## Ba2Ca2Bi3 (C2/m, no. 12)
ML-r²SCAN+rVV10 results
modulus of rigidity: 15.6 GPa